RhNp2LaF15 (Fdd2, #43)
functional: ML-DFT-r2SCAN
hole effective mass: 33 m_0

amorphous Al24B42Co34
functional: ML-DFT-r2SCAN
remark: a learned potential made the glass
mass density ρm: 5.65 g/cc

Cd2Se3O8 (C2/c), Se on Cd's site, in the growth that favours it most
functional: ML-r²SCAN with HSE06 band edges
remark: further charges may be stable
energy of defect formation with the Fermi level at the gap centre: 1.51 eV

Pt7Cu on Ga2AsSb(001)
functional: ML-r²SCAN with HSE06 band edges
remark: this method failed a lab check
n-type barrier height: 0.21 eV

BiGePO6 (P312, #149)
functional: ML-DFT-r2SCAN
electronic contribution to the dielectric constant from r2SCAN: 4.34

Cr3Sc3N5(001) surface (C2/m, #12)
functional: ML-DFT-r2SCAN
work function φ: 3.65 eV

β-Al1.5In0.5O3/β-Al0.5In0.5GaO3 heterojunction grown on β-Al1.25Ga0.75O3(−201)
functional: an ML model of a dielectric-dependent hybrid+SOC
remark: this method failed a lab check
CBM of β-Al0.5In0.5GaO3 relative to β-Al1.5In0.5O3: -0.91 eV

C7H7ClCuNO2 (P2_1/c, #14)
functional: ML-r²SCAN+rVV10
modulus of rigidity (G): 7.1 GPa

Al4B4Se3S9 (P2_1, #4), at a temperature of 300 K
functional: ML-DFT-r2SCAN
lattice thermal conductivity κl in the absence of isotopic disorder: 7.6 W/(m K)

Cmcm BaZnOS(001) on P21/c Ba2TiO4(10-1)
functional: ML-r²SCAN+rVV10
remark: this method failed a lab check
ideal work of separation (W_sep): 0.94 J/m2

CeTm2O5 (Cmcm, #63)
functional: ML-r²SCAN0
total (electronic + ionic) dielectric constant: 13.6

Fe6Cr2Ge3C (Pnna, #52)
functional: ML-DFT-r2SCAN
modulus of rigidity (G): 65 GPa

YMn8Se7 (P-6m2, #187)
functional: ML-DFT-PBEsol
ΔEf: -0.34 eV/atom

Cu3Bi2TePd6 (Cmmm, #65)
functional: ML-DFT-r2SCAN
ΔEf: -0.15 eV/atom

α-MoB-type MoB (110) with an AgMg (110) overlayer
functional: ML-r²SCAN+rVV10
remark: this method failed a lab check
separation work: 2.42 J/m2

Pb6B10O21 (P-1)
functional: ML-DFT-r2SCAN
hole effective mass: 4.0 m_0

R-3m CaCN2(01-12) on Fd-3m Ge(111), fit 3
functional: ML-r²SCAN+rVV10 with HSE06 band edges
VBM of CaCN2 relative to Ge: -2.52 eV

Ca2MnI6 (P-31m, #162)
functional: ML-DFT-HSE06
estimated bandgap energy: 4.19 eV

Zn2Ca2CN3 (Amm2, #38)
functional: ML-DFT-r2SCAN
modulus of rigidity (G): 38.4 GPa

Zr-terminated orthorhombic perovskite-type SrZrO3 (010) with a Sr (111) overlayer
functional: ML-r²SCAN+rVV10
remark: this method failed a lab check
separation work: 1.36 J/m2

Cu3SrBa2O6 (P-42m, #111)
functional: ML-DFT-r2SCAN
K0: 97 GPa

Al3Cu2NiZr3(10-10) surface (P-62m, #189)
functional: ML-BEEF-vdW, on RPBE's structures
E_ads(H) from BEEF-vdW: -0.94 eV

Fm-3m SrS(100) on I-42d CuGaS2(110)
functional: ML-r²SCAN+rVV10
remark: this method failed a lab check
ideal work of separation (W_sep): 0.50 J/m2

Ag4Ni2Pt3(310) surface (Cmcm, #63)
functional: ML-DFT-r2SCAN
work function φ: 4.74 eV

SrSm3Al3S10 (P21)
functional: ML-DFT-r2SCAN
remark: 4f levels left out
estimated bandgap energy: 2.64 eV

amorphous Si0.61Ta0.23Y0.12La0.04OxNy (N/(N+O) = 0.06)
functional: ML-DFT-r2SCAN
remark: a learned potential made the glass
energy of formation per atom: -2.92 eV/atom

Pt18Ni10Cu3Mn5 (Cm, #8)
functional: ML-DFT-r2SCAN
modulus of rigidity (G): 85 GPa

P21/c ZrO2(11-1) on P63/mmc AgAlO2(11-20)
functional: ML-r²SCAN+rVV10 with HSE06 band edges
VBM of ZrO2 relative to AgAlO2: -0.99 eV

In0.5625Al0.3125Ga0.125As/In0.5625Ga0.4375P0.9375N0.0625 on InAs(001)
functional: ML-HSE06+SOC
remark: this method failed a lab check
VBM of In0.5625Al0.3125Ga0.125As relative to In0.5625Ga0.4375P0.9375N0.0625: 0.02 eV

SmBi2O4Br (P4/mmm), Ba on Br's site
functional: an ML model of the study of a defect (r²SCAN, against HSE06's band edges, with one trapped carrier's self-interaction removed)
remark: further charges may be stable
formation energy of the defect with the Fermi level at mid-gap, under growth conditions that favour it: 1.49 eV

Si0.34375Ge0.65625/Si0.78125Ge0.125Sn0.09375 heterojunction grown on Ge(001)
functional: ML-HSE06+SOC
remark: this method failed a lab check
CBM of Si0.78125Ge0.125Sn0.09375 relative to Si0.34375Ge0.65625: -0.28 eV

In0.5625Ga0.4375As0.3125P0.6875/GaAs0.4375P0.5625 heterojunction grown on InP(001)
functional: ML-HSE06+SOC
remark: this method failed a lab check
VBM of In0.5625Ga0.4375As0.3125P0.6875 relative to GaAs0.4375P0.5625: -0.24 eV